Estimated by a model fitted to DFT

Task: estimate the surrogate r2SCAN+rVV10 result for orthorhombic YSi(111) on top of orthorhombic Y3Ge5(011).
Answer: work of separation 2.07 J/m²

Q: What does surrogate r2SCAN+rVV10 give for orthorhombic Ag3PS4(100) on top of cubic HfO2(111)?
A: The work of separation is 0.56 J/m².